This document contains no calculations or measurements, only machine-learned estimates of what each named method would give. Some random noise has been added.

Our ML-estimated HSE06 estimate of the binding energy (energy released when two neutral defects form a neutral pair) for N at an interstitial site as a nearest neighbour of W substituting for Zn in zinc-blende ZnSe is about 5.0 eV.
In this work, the pair stabilization energy (energy saved by combining two neutral defects into a neutral complex) for the W interstitial paired with one Sc atom in an interstitial position at nearest-neighbour distance in GaSb at the ML-estimated HSE06 level is 0.40 eV.
When a defect pair in quartz-type GeO2 with the O monovacancy next to As at a site normally held by O is treated with ML-estimated HSE06, the pair dissociation energy (energy needed to split the neutral pair into isolated neutral defects) is 1.9 eV.
Going by ML-estimated HSE06, the pair binding energy (neutral charge states, negative if unbound) for InP with Zr at an interstitial site sitting right next to the Hf-on-In substitution should be 0.7 eV.
The ML-estimated HSE06 data give the pair binding energy for one La atom in place of a host Cu atom next to Sb occupying one O site in cuprite Cu2O (remark: all defects neutral) as 0.8 eV.
Using ML-estimated HSE06, we find that the defect-pair binding energy for a single W atom replacing Mo adjacent to an adsorbed Ni atom in monolayer MoSe2 (remark: all defects neutral) is 1.0 eV.
The ML-estimated HSE06 result for the pair stabilization energy (energy saved by combining two neutral defects into a neutral complex) of H at an interstitial site paired with Co at an interstitial site at nearest-neighbour distance in orthorhombic Si2N2O is about 2.49 eV.
ML-estimated HSE06 predicts the binding energy (separated minus paired, all defects neutral) for the first-neighbour pair formed by a single Re atom replacing Mo and an added vanadium atom on top of the layer in monolayer MoSe2 to be 1.8 eV.
Here the neutral-pair binding energy (positive when the pair is more stable than its separate neutral parts) for an interstitial F atom in the first coordination shell of an extra Hf atom between lattice sites in Sc2O3 (Ia-3) is given by ML-estimated HSE06 as about 5.4 eV.
In the ML-estimated HSE06 description of one Mn atom in place of a host Ti atom with the Zn interstitial as its nearest neighbour in TiO2 (P42/mnm), the neutral-pair binding energy is 3.18 eV.
Q: What is the ML-estimated HSE06 complex binding energy (sum of the two neutral formation energies minus that of the neutral pair) for a complex of the Cu_Si substitutional defect and a vacancy on the Si sublattice at nearest-neighbour separation in SiO2? A: about 2.1 eV.
Result for the nearest-neighbour configuration of an empty Hf lattice site and substitutional Bi on the Hf site in Hf0.5Zr0.5O2 in hafnia's polar orthorhombic form, with Hf and Zr in alternate (001) planes, ML-estimated HSE06 level, binding energy (neutral pair relative to its separate neutral parts, positive if bound): 3.5 eV.
Within the ML-estimated HSE06 approximation, the defect-pair binding energy (all species neutral, positive for attraction) for the first-neighbour pair formed by the Cl_i defect and Cr at a site normally held by Al in wurtzite AlN takes the value 1.18 eV.
With exchange and correlation described by ML-estimated HSE06, the pairwise binding energy for a pair of adjacent defects in monoclinic HfO2 comprising a single P atom replacing O and Bi at a site normally held by O (remark: all defects neutral) is 1.9 eV.
The entry for the nearest-neighbour configuration of a single Ru interstitial and an extra B atom between lattice sites in GaP (F-43m) records the ML-estimated HSE06 binding energy (neutral pair relative to its separate neutral parts, positive if bound) as 2.4 eV.
In this work, the association energy (energy released on pairing, with all species neutral) for the nearest-neighbour configuration of Na at an interstitial site and one Cl atom in an interstitial position in zinc-blende ZnTe at the ML-estimated HSE06 level is 1.8 eV.
